# Estimates from a network trained on simulations for real and hypothetical materials (not first-principles results)

With ML-r²SCAN, we obtain for BeWO4 in P2/c (at 300 K) an isotopically pure lattice thermal conductivity of 9.7 W/(m K).